Surrogate-model predictions

surrogate HSE06 gives a palladium–aluminum defect pair (Pd(C)–Al(Si)) in 4H-silicon carbide an E_bind (Al(Si)^-1 + Pd(C)^+2 → (Al(Si)-Pd(C))^+1, isolated defects minus complex) of 1.55 eV. surrogate HSE06 predicts that As on Ge's site next to Ga on Ge's site in rutile GeO2 [P42/mnm] has an E_bind (neutral pair from neutral constituents, isolated defects minus complex) of 3.97 eV. ML-estimated HSE06 gives Si on Ge's site next to Zn on Ge's site in diamond-cubic Ge [Fd-3m] an E_bind (Si(Ge)^0 + Zn(Ge)^-2 → (Si(Ge)-Zn(Ge))^-2, isolated defects minus complex) of -0.05 eV. surrogate HSE06 gives Hf on Mo's site next to interstitial Ni in 2H-MoS2 [P63/mmc] an E_bind (Fermi level in the middle of the gap, isolated defects minus complex) of 1.11 eV. ML-predicted HSE06 predicts that the complex formed by a vanadium interstitial defect and phosphorus replacing gallium in wurtzite gallium(III) nitride [P6_3mc, no. 186] (remark: shallow levels aren't counted) has a trap level E_t − E_v (+3/+2) of 1.65 eV. surrogate HSE06 predicts that a hydrogen–sulfur defect pair (H(i)–S(As)) in cubic boron arsenide [F-43m, no. 216] has an E_bind (Fermi level at the conduction band minimum, isolated defects minus complex) of 1.34 eV. ML-estimated r²SCAN predicts that interstitial manganese diffusion in LaAlO3 (LAO) [R-3c, no. 167] (rhombohedral, q=0) has a migration barrier of 1.25 eV. ML-estimated HSE06 gives a selenium–scandium defect pair (Se(Si)–Sc(Si)) in diamond cubic silicon [Fd-3m, no. 227] an E_bind (Sc(Si)^-1 + Se(Si)^+1 → (Sc(Si)-Se(Si))^0, isolated defects minus complex) of 1.38 eV. ML-HSE06 predicts that Ga migration by the vacancy mechanism in In2O3 [Ia-3] (bixbyite, on In's site, paired with a vacancy of In, charge -3) has a migration barrier of 2.2 eV. surrogate r²SCAN predicts that interstitial oxygen diffusion in AlAs (aluminum arsenide) [F-43m, no. 216] (zinc-blende, q=0) has a migration barrier of 2.06 eV. surrogate HSE06 predicts that a selenium–aluminum defect pair (Se(N)–Al(Si)) in sinoite (disilicon dinitride oxide) has an E_bind (Al(Si)^-1 + Se(N)^-1 → (Al(Si)-Se(N))^-2, isolated defects minus complex) of -0.46 eV. ML-estimated HSE06 gives a rhenium–molybdenum defect pair (Re(Hf)–Mo(Hf)) in monoclinic hafnia [P2_1/c, no. 14] (remark: shallow levels aren't counted) a trap depth E_c − E_t (-2/-3) of 0.47 eV. surrogate HSE06 predicts that Mo on Al's site next to Ti on Al's site in wurtzite AlN [P63mc] (remark: shallow levels aren't counted) has a trap level E_t − E_v (+3/+2) of 1.33 eV. ML-predicted r²SCAN predicts that interstitial palladium diffusion in Sc2O3 (scandia) [Ia-3, no. 206] (bixbyite, q=+2) has a migration barrier of 1.82 eV. estimated r²SCAN predicts that migration of the Si(C)–V(C) pair in C (carbon) [Fd-3m, no. 227] (diamond-cubic, q=0) has a migration barrier of 7.7 eV. ML-predicted HSE06 gives an oxygen–carbon defect pair (O(i)–C(O)) in alpha-aluminum oxide (remark: shallow levels aren't counted) a trap level E_t − E_v (+3/+2) of 2 eV. surrogate HSE06 gives interstitial molybdenum diffusion in SnO2 (stannic oxide) [P4_2/mnm, no. 136] (rutile, q=+6) a migration barrier of 1.31 eV. ML-predicted r²SCAN predicts that interstitial gallium diffusion in ZrSiO4 (zirconium orthosilicate) [I4_1/amd, no. 141] (zircon-type, q=+1) has a migration barrier of 0.19 eV. ML-predicted HSE06 gives a beryllium–tellurium defect pair (Be(i)–Te(P)) in zinc-blende indium(III) phosphide an E_bind (Te(P)^+1 + Be(i)^0 → (Te(P)-Be(i))^+1, isolated defects minus complex) of 0.2 eV. surrogate HSE06 predicts that a zinc–beryllium defect pair (Zn(Hf)–Be(Hf)) in zircon-type hafnium orthosilicate has an E_bind (Be(Hf)^+1 + Zn(Hf)^0 → (Be(Hf)-Zn(Hf))^+1, isolated defects minus complex) of 1.07 eV. ML-estimated HSE06 gives a phosphorus–fluorine defect pair (P(O)–F(O)) in β-gallium(III) oxide (remark: shallow levels aren't counted) a trap level E_t − E_v (+6/+4) of 1.13 eV. estimated HSE06 gives a lithium–iron defect pair (Li(i)–Fe(i)) in alpha-quartz silicon dioxide [P3_221, no. 154] an E_bind (Fe(i)^+2 + Li(i)^+1 → (Fe(i)-Li(i))^+3, isolated defects minus complex) of -1.74 eV. surrogate r²SCAN gives Mo migration by the interstitial mechanism in ZnSe [F-43m] (zinc-blende, charge +3) a migration barrier of 1.36 eV. ML-predicted r²SCAN predicts that Cd migration by the vacancy mechanism in Ag [Fm-3m] (fcc, on Ag's site, paired with a vacancy of Ag) has a migration barrier of 0.67 eV.